Rough figures, taken from calculations and perturbed at random

According to approximate HSE06, O substituting for N paired with substitutional Si on the N site at nearest-neighbour distance in β-Si3N4 has a binding energy associated with O_N(+1) + Si_N(+1) → O_N–Si_N(+2) of -0.75 eV.
According to approximate HSE06, substitutional Ca on the Hf site directly beside Mg occupying one Hf site in baddeleyite-type HfO2 (remark: Ca_Hf–Mg_Hf(-4) may not be converged) has a pair binding energy at total charge -4 of -0.5 eV.
At the approximate HSE06 level, beryllium replacing a gallium atom paired with lithium in place of one gallium atom in hexagonal GaN shows a binding energy of the -2 complex of 0.27 eV.
At the approximate HSE06 level, gallium at a silicon site paired with a Na_i interstitial in α-quartz SiO2 (P3221) shows a binding energy (positive if they attract) (Ga_Si(-1) + Na_i(+1) → Ga_Si–Na_i(0)) of 1.72 eV.
At the approximate HSE06 level, Ca on Al's site next to a vacancy of N in wurtzite AlN shows an energy gain upon Ca_Al(-1) + v_N(0) → Ca_Al–v_N(-1) of 1.04 eV.
At the approximate HSE06 level, Mg on Si's site next to a vacancy of C in 4H-SiC shows a binding energy (positive if they attract) (between neutral defects) of 4.92 eV.
According to approximate HSE06, a Mg_In substitution beside a C_P substitution in zinc-blende InP (F-43m) has a reaction energy gain for C_P(-1) + Mg_In(-1) → C_P–Mg_In(-2) of 0.04 eV.
At the approximate HSE06 level, a complex of Au replacing a Si atom and an O atom at an interstitial site in diamond cubic Si (Fd-3m) shows a binding energy of the complex formed via Au_Si(-1) + O_i(0) → Au_Si–O_i(-1) of 0.58 eV.
At the approximate HSE06 level, the Hf_Ga-N_O complex in monoclinic Ga2O3 shows a charge-conserving binding energy for Hf_Ga(+1) + N_O(+2) → Hf_Ga–N_O(+3) of -1.12 eV.
At the approximate HSE06 level, a complex of boron in place of one silicon atom and lanthanum replacing a hafnium atom in hafnon (HfSiO4) shows a binding energy (positive if they attract) (Fermi level at the conduction band's bottom) of -0.25 eV.
At the approximate HSE06 level, a nearest-neighbor pair of a vacancy on the Zn site and substitutional Ag on the Zn sublattice in cubic ZnS (remark: Ag_Zn–v_Zn can rearrange into a lower defect) shows a reaction energy gain for Ag_Zn(-1) + v_Zn(-2) → Ag_Zn–v_Zn(-3) of -0.89 eV.
At the approximate HSE06 level, a complex of zinc substituting for gallium and a missing gallium atom in GaSb-I shows a reaction energy gain for Zn_Ga(-1) + v_Ga(-1) → Zn_Ga–v_Ga(-2) of -0.36 eV.
At the approximate HSE06 level, the Ga_Ti substitutional defect immediately neighbouring Nb substituting for Ti in rutile TiO2 (remark: sensitive to the host's soft mode) shows a binding energy associated with Ga_Ti(-1) + Nb_Ti(+1) → Ga_Ti–Nb_Ti(0) of 0.04 eV.
According to approximate HSE06, carbon in place of one germanium atom next to substitutional phosphorus on the germanium sublattice in diamond-cubic Ge has a binding energy (Fermi level at the conduction band's bottom) of 0.09 eV.
At the approximate HSE06 level, the 1NN complex of the C monovacancy with Ge at a site normally held by C in diamond shows a reaction energy gain for Ge_C(0) + v_C(0) → Ge_C–v_C(0) of 5.52 eV.
At the approximate HSE06 level, the nearest-neighbour configuration of C occupying one O site and C on the O sublattice in HfZrO4 (Pc) (an ordered alloy) (remark: a level of C_O–C_O may be missing) shows a reaction energy gain for C_O(-2) + C_O(+2) → C_O–C_O(0) of 5.3 eV.
According to approximate HSE06, the Al_Zn-F_i complex in InGaZnO4 (P2/m) (an ordered alloy) (remark: F_i can rearrange into a lower defect) has a complex binding energy with E_F at mid-gap of 0.8 eV.
At the approximate HSE06 level, La at a Ca site paired with substitutional Y on the Ca sublattice in CaF2 (Fm-3m) (remark: the host may rearrange around La_Ca–Y_Ca(-1); the host may rearrange around Y_Ca(-1)) shows an energy released by the reaction La_Ca(0) + Y_Ca(-1) → La_Ca–Y_Ca(-1) of 0.9 eV.
At the approximate HSE06 level, Si in place of one Zn atom next to a V_O vacancy in wurtzite ZnO shows a fixed-charge binding energy (q = +2) of -0.88 eV.
According to approximate HSE06, B at a site normally held by Ga paired with one As atom in place of a host Ga atom at nearest-neighbour distance in zinc-blende GaAs has an energy released by the reaction As_Ga(0) + B_Ga(0) → As_Ga–B_Ga(0) of 0.15 eV.
According to approximate HSE06, Al at a site normally held by Y as a nearest neighbour of N occupying one O site in cubic Y2O3 (Ia-3) has an energy gain upon Al_Y(0) + N_O(+4) → Al_Y–N_O(+4) of 2.05 eV.
According to approximate HSE06, a complex of substitutional Mo on the In sublattice and interstitial O in bixbyite In2O3 (Ia-3) has an equilibrium binding energy at the conduction band's bottom of 2.29 eV.
According to approximate HSE06, the F_O-Ga_Mg pair in rock-salt MgO has a pair binding energy for a Fermi level at mid-gap of -0.76 eV.
According to approximate HSE06, the Re_Mo-Se_S pair in 2H-MoS2 (P63/mmc) (remark: the donor level of Re_Mo is probably too deep) has a binding energy in the neutral charge state of 0.23 eV.